{"formula": "Pd₇O₄ (001) surface", "sg": "P2₁2₁2, No. 18", "xc": "ML-DFT-r2SCAN", "energy of adsorption of H₂O (r²SCAN meta-GGA) [eV]": -0.69}
{"formula": "Pt₃Pd₈In₃Sr₄ (2̄21) surface", "sg": "P1̄, No. 2", "xc": "ML-RPBE", "DFT (RPBE) adsorption energy for H* [eV]": -0.54}
{"formula": "Zr₃InN₂ (101̄0) surface", "sg": "P6₃/mmc, No. 194", "xc": "ML-RPBE", "DFT (RPBE) adsorption energy for N* [eV]": -1.20}
{"formula": "Hf2FeGa3", "sg": "R-3m", "case": "(02-21) surface", "xc": "an ML model of the study of adsorption in HSE06+D4 (starting from r2SCAN's structures)", "HSE06-D4 Ead of Cl [eV]": -2.31}
{"formula": "InZrRu₂ (112) surface", "sg": "I4/mmm, No. 139", "xc": "an ML model of the study of adsorption in HSE06+D4 (starting from r2SCAN's structures)", "COOH adsorption energy (HSE06+D4) [eV]": -2.37}
{"formula": "SrIr2Zn2B", "sg": "P4/mmm", "case": "(111) surface", "xc": "an ML model of the study of adsorption in HSE06 (starting from r2SCAN's structures)", "CH₃ adsorption energy (HSE06) [eV]": 0.12}
{"formula": "NiTi₆As₂ (101̄0) surface", "sg": "P6̄2m, No. 189", "xc": "ML-RPBE", "DFT (RPBE) adsorption energy for H* [eV]": -1.20}
{"formula": "AgNi₇Hf₇Li₁₆O₃₀ (001) surface", "sg": "P2₁/c, No. 14", "xc": "ML-DFT-r2SCAN", "energy of adsorption of H₂O (r²SCAN meta-GGA) [eV]": -0.85}
{"formula": "Ba3Mg2In4", "sg": "C2/m", "case": "(100) surface", "xc": "ML-RPBE", "DFT (RPBE) adsorption energy for Cl* [eV]": -2.50}
{"formula": "Y₇As₃Se₆ (111̄) surface", "sg": "C2/m, No. 12", "xc": "ML-RPBE", "DFT (RPBE) adsorption energy for O* [eV]": 0.19}
{"formula": "Mo2TiB2", "sg": "P4/mbm", "case": "(111) surface", "xc": "ML-DFT-r2SCAN", "r²SCAN ΔE_ads(C) [eV]": 1.06}
{"formula": "PtRh₃Ni₂ (710) surface", "sg": "C2/m, No. 12", "xc": "ML-RPBE", "RPBE adsorption energy of OOH [eV]": 3.40}
{"formula": "Bi₅Ca₈S (101) surface", "sg": "I4̄, No. 82", "xc": "ML-RPBE", "DFT (RPBE) adsorption energy for O* [eV]": -0.89}
{"formula": "Bi₂CoMn₄ (110) surface", "sg": "I4/mcm, No. 140", "xc": "ML-RPBE", "DFT (RPBE) adsorption energy for H* [eV]": -0.31}
{"formula": "La5Ge2P2", "sg": "Cmce", "case": "(131) surface", "xc": "ML-RPBE", "DFT (RPBE) adsorption energy for O* [eV]": -2.94}
{"formula": "Fe₃La₄Si (001) surface", "sg": "Pmm2, No. 25", "xc": "ML-DFT-r2SCAN", "r²SCAN ΔE_ads(H) [eV]": -0.76}